Machine-learning estimates, not calculations

{"compound": "ceria (CeO2)", "space_group": "Fm-3m", "system": "Ca on Ce's site next to Ga on Ce's site", "method": "ML-predicted HSE06", "binding energy (positive if they attract) (Ca_Ce(+1) + Ga_Ce(0) → Ca_Ce–Ga_Ce(+1)) [eV]": 0.97}
{"compound": "diamond cubic Si", "space_group": "Fd-3m", "system": "Cu on Si's site next to interstitial Li", "method": "surrogate HSE06", "binding energy (positive if they attract) (Cu_Si(0) + Li_i(+1) → Cu_Si–Li_i(+1)) [eV]": 0.38}
{"compound": "monoclinic HfO₂", "space_group": "No. 14", "system": "Nᵢ–Na_Hf complex", "method": "ML-HSE06", "binding energy (positive if they attract) (Na_Hf(-3) + N_i(+1) → Na_Hf–N_i(-2)) [eV]": 1.84}
{"compound": "GaN", "system": "Mg_Ga–Lu_Ga complex", "method": "surrogate HSE06", "binding energy (positive if they attract) (Fermi level at mid-gap) [eV]": 0.01}
{"compound": "OZn", "system": "complex formed by vanadium in an interstitial position and Si incorporated on the Zn sublattice", "method": "ML-HSE06", "binding energy (positive if they attract) (between neutral defects) [eV]": -0.36}
{"compound": "2H-MoS2", "space_group": "P63/mmc", "system": "Ba on Mo's site next to Ge on Mo's site", "method": "ML-HSE06", "binding energy (positive if they attract) (Fermi level at the valence band's top) [eV]": 1.08}
{"compound": "theta-Al₂O₃", "system": "Ca_Al–C_O complex", "method": "surrogate HSE06", "binding energy (positive if they attract) (C_O(+4) + Ca_Al(0) → C_O–Ca_Al(+4)) [eV]": 3.57}
{"compound": "monoclinic ZrO2", "space_group": "P21/c", "system": "P on Zr's site next to Si on Zr's site", "method": "ML-estimated HSE06", "binding energy (positive if they attract) (P_Zr(+2) + Si_Zr(+1) → P_Zr–Si_Zr(+3)) [eV]": 0.62}
{"compound": "HfZrO4", "space_group": "Pc", "system": "Sb on Hf's site next to interstitial H, an ordered alloy", "method": "ML-estimated HSE06", "binding energy (positive if they attract) (Sb_Hf(-1) + H_i(+1) → Sb_Hf–H_i(0)) [eV]": 0.51}
{"compound": "β-Si3N4", "space_group": "P63/m", "system": "Li on Si's site next to O on N's site", "method": "ML-predicted HSE06", "binding energy (positive if they attract) (between neutral defects) [eV]": 5.42}
{"compound": "bixbyite In₂O₃", "system": "Cuᵢ–Re_In complex", "method": "ML-estimated HSE06", "binding energy (positive if they attract) (Fermi level at the conduction band's bottom) [eV]": 0.4}
{"compound": "wurtzite BeO", "system": "O_Be–C_Be complex", "method": "ML-predicted HSE06", "binding energy (positive if they attract) (C_Be(+2) + O_Be(0) → C_Be–O_Be(+2)) [eV]": 1.23}
{"compound": "CuAu-I ordered InGaAs2", "space_group": "P-4m2", "system": "Hf on Ga's site next to W on Ga's site, an ordered alloy", "method": "ML-HSE06", "binding energy (positive if they attract) (between neutral defects) [eV]": -0.15}
{"compound": "rhombohedral AlLaO₃", "system": "Clᵢ–Ga_O complex", "method": "estimated HSE06", "binding energy (positive if they attract) (Ga_O(+3) + Cl_i(+1) → Ga_O–Cl_i(+4)) [eV]": 0.92}
{"compound": "zinc-blende GaAs", "space_group": "F-43m", "system": "Si on As's site next to interstitial Cl", "method": "ML-HSE06", "binding energy (positive if they attract) (Fermi level at mid-gap) [eV]": 0.84}
{"compound": "AlN", "system": "La_Al–Ga_Al complex", "method": "surrogate HSE06", "binding energy (positive if they attract) (Ga_Al(0) + La_Al(+1) → Ga_Al–La_Al(+1)) [eV]": 0.09}
{"compound": "InGaZnO4", "space_group": "P2/m", "system": "Hf on In's site next to Ti on In's site, an ordered alloy", "method": "estimated HSE06", "binding energy (positive if they attract) (Fermi level at mid-gap) [eV]": -0.12}
{"compound": "hafnon (HfO₄Si)", "system": "Hᵢ–Cl_O complex", "method": "ML-estimated HSE06", "binding energy (positive if they attract) (Cl_O(+1) + H_i(-1) → Cl_O–H_i(0)) [eV]": 0.98}
{"compound": "cubic C", "space_group": "No. 227", "system": "Be_C–Be_C complex", "method": "surrogate HSE06", "binding energy (positive if they attract) (Fermi level at the conduction band's bottom) [eV]": -4.55}
{"compound": "sinoite (N₂OSi₂)", "system": "F_O–Ba_Si complex", "method": "ML-predicted HSE06", "binding energy (positive if they attract) (Ba_Si(-2) + F_O(-1) → Ba_Si–F_O(-3)) [eV]": 0.11}
{"compound": "3C-SiC", "space_group": "F-43m", "system": "interstitial F next to interstitial N", "method": "ML-estimated HSE06", "binding energy (positive if they attract) (between neutral defects) [eV]": 2.74}
{"compound": "2H-WSe2", "space_group": "P63/mmc", "system": "Nb on W's site next to Nb on W's site", "method": "ML-predicted HSE06", "binding energy (positive if they attract) (Nb_W(-1) + Nb_W(-1) → Nb_W–Nb_W(-2)) [eV]": -0.55}
{"compound": "hexagonal GeO₂", "system": "Y_Ge–Si_Ge complex", "method": "ML-estimated HSE06", "binding energy (positive if they attract) (between neutral defects) [eV]": 0.41}
{"compound": "α-quartz O₂Si", "space_group": "No. 154", "system": "V_Si–C_O complex", "method": "surrogate HSE06", "binding energy (positive if they attract) (C_O(0) + v_Si(0) → C_O–v_Si(0)) [eV]": 6.77}